Surrogate-model predictions

Formula  System  Theory  Binding energy of the pair in charge state +8 [eV]
bixbyite In2O3  W occupying one In site directly beside Ga at a site normally held by O  ML-HSE06  -3.27